Estimated by a model fitted to DFT

[ML-predicted r2SCAN+rVV10] GaPO4 (01−12) (berlinite type)/Al (001) interface (remark: this method failed a lab check: a work of adhesion's change between two substrates): ideal work of separation (W_sep) = 1.17 J/m²
[ML-predicted r2SCAN+rVV10] P63/mmc Tl(10-10) on Pm-3m TbHg(110): separation work = 1.4 J/m²